Estimates, from a fitted model

compound | ML-estimated highest phonon frequency [cm⁻¹]
Ba2Mg3H10 is 1400
cobalt zirconium nitride CoZrN$_{2}$ is 700
orthorhombic Fe$_{2}$Cd$_{7}$S$_{2}$O$_{7}$ (Pnma, #62) is 560
indium bismuth oxide In$_{4}$Bi$_{2}$O$_{9}$ is 710
hexagonal copper ruthenium oxide CuRuO$_{3}$ (P6$_{3}$/mmc, #194) is 640
rubidium rhenium sulfide Rb$_{2}$Re$_{2}$S$_{5}$ is 460
barium nickel iron phosphide BaNi$_{0.16}$Fe$_{1.84}$P$_{2}$ is 390
Na$_{2}$Si$_{3}$PdN$_{6}$ is 1000